Rough figures, taken from calculations and perturbed at random

- monoclinic HfO2 (P21/c), Si atom occupying a Hf site beside Mg substituting for Hf: approximate HSE06 (remark: some electrons of Mg_Hf–Si_Hf(-3) may be the host's own; some electrons of Mg_Hf–Si_Hf(-4) may be the host's own; Mg_Hf–Si_Hf(-4) may not be converged) position of the -3/-4 level above the VBM 5.13 eV
- monoclinic ZrO2 (P21/c), N_O-F_i complex: approximate HSE06 (remark: N_O–F_i(+6) can rearrange into a lower defect; the host may rearrange around N_O–F_i(+6); N_O–F_i(+6) may not be converged; N_O–F_i(+4) can rearrange into a lower defect; the host may rearrange around N_O–F_i(+4); N_O–F_i can rearrange into a lower defect) +6/+4 level relative to the VBM 0.59 eV